Machine-learning estimates, not calculations

| crystal | functional | remark | work of separation [J/m²] |
|---|---|---|---|
| YAg(110) (Pm3̄m) on top of TaSe₃(102̄) (P2₁/m) | surrogate r2SCAN+rVV10 | - | 2 |
| Cu(110) (Fm3̄m) on top of ScNiSb(110) (F4̄3m) | surrogate r2SCAN+rVV10 | this method failed a lab check: work of separation | 2.6 |
| Pnma BaCu2Se2(101) on Pnma BaBr2(001) | surrogate r2SCAN+rVV10 | - | 0.6 |
| P₂O₅(100) (Pnma) on top of Si(100) (Fd3̄m) | surrogate r2SCAN+rVV10 | - | 0.4 |
| Pt₂Si(112) (I4/mmm) on top of SrRuO₃(010) (Pnma) | surrogate r2SCAN+rVV10 | - | 1.9 |
| Mo(100) (Im3̄m) on top of Th(100) (Fm3̄m) | surrogate r2SCAN+rVV10 | - | 3.8 |
| HfO₂(100) (P4₂/nmc) on top of GeTe(112̄0) (R3m) | surrogate r2SCAN+rVV10 | - | 0.6 |
| Ta(100) (Im3̄m) on top of Nb₃Se₄(101̄0) (P6₃/m) | surrogate r2SCAN+rVV10 | - | 2.3 |
| P6/mmm LaGa2(0001) on Pm-3m ZrIr3(111) | surrogate r2SCAN+rVV10 | - | 3.7 |
| Cmc21 Ag5SbS4(110) on I4/mcm KInTe2(100) | surrogate r2SCAN+rVV10 | - | 0.7 |
| Mo₂C(101) (Pbcn) on top of PtGe(011) (Pnma) | surrogate r2SCAN+rVV10 | - | 3.6 |
| TaN(100) (Fm3̄m) on top of SmSF(001) (P4/nmm) | surrogate r2SCAN+rVV10 | this method failed a lab check: work of separation | 1.4 |
| I4/mmm Pt2Si(100) on P-1 Ca2V2O7(001) | surrogate r2SCAN+rVV10 | this method failed a lab check: work of separation | 0.9 |
| YSi₂(101̄1) (P6/mmm) on top of La₂O₂S(0001) (P3̄m1) | surrogate r2SCAN+rVV10 | this method failed a lab check: work of separation | 0.9 |
| Fm-3m HfB12(110) on I-42d ZnSnSb2(110) | surrogate r2SCAN+rVV10 | this method failed a lab check: work of separation | 1.9 |
| Im-3m Ta(100) on P4/mmm MnPt(110) | surrogate r2SCAN+rVV10 | - | 4.2 |
| NiMnSb(110) (F4̄3m) on top of ZrO₂(110) (Pca2₁) | surrogate r2SCAN+rVV10 | this method failed a lab check: work of separation | 1.6 |
| YNi₂(100) (Fd3̄m) on top of Ca₃BiN(110) (Pm3̄m) | surrogate r2SCAN+rVV10 | this method failed a lab check: work of separation | 1.8 |
| film of Cu(001) on PdSi(011) (MnP type) | surrogate r2SCAN+rVV10 | this method has passed no lab check, and failed one on pairs that react | 2.8 |
| Pt₂Ge₃(100) (Pnma) on top of Sm₂O₂Te(101) (I4/mmm) | surrogate r2SCAN+rVV10 | this method failed a lab check: work of separation | 1.3 |
| Nb₅Se₄(110) (I4/m) on top of Y₄C₅(110) (Pbam) | surrogate r2SCAN+rVV10 | - | 1.5 |
| film of Rh(001) on TiSi₂(001) (C54 structure) | surrogate r2SCAN+rVV10 | this method has passed no lab check, and failed one on pairs that react | 5.3 |
| Fm-3m Au(100) on Pnma CuSbS2(001) | surrogate r2SCAN+rVV10 | this method failed a lab check: work of separation | 1.2 |
| Sn(110) (I4₁/amd) on top of In(101) (I4/mmm) | surrogate r2SCAN+rVV10 | - | 1 |
| Pd(111) on Li2O(111) (antifluorite structure) | surrogate r2SCAN+rVV10 | this method failed a lab check: a work of adhesion's change between two substrates | 0.8 |
| Ta₃AlC₂(0001) (P6₃/mmc) on top of CaMoO₄(101) (I4₁/a) | surrogate r2SCAN+rVV10 | this method failed a lab check: work of separation | 1.4 |
| LaBi(100) (Fm3̄m) on top of NbP(103) (I4₁md) | surrogate r2SCAN+rVV10 | - | 1.3 |
| HoN(100) (Fm3̄m) on top of BeTe(110) (F4̄3m) | surrogate r2SCAN+rVV10 | - | 0.5 |
| IrO₂(100) (P4₂/mnm) on top of KZnF₃(100) (Pm3̄m) | surrogate r2SCAN+rVV10 | this method failed a lab check: work of separation | 1.1 |
| YPt₃(100) (Pm3̄m) on top of SrAg₅(0001) (P6/mmm) | surrogate r2SCAN+rVV10 | - | 3.2 |
| Fm-3m Co(100) on P21 HfZrO4(001) [ferroelectric hafnia (100)] | surrogate r2SCAN+rVV10 | this method failed a lab check: work of separation | 1.9 |
| C(111) (Fd3̄m) on top of Tl₂PtCl₆(111) (Fm3̄m) | surrogate r2SCAN+rVV10 | - | 0.3 |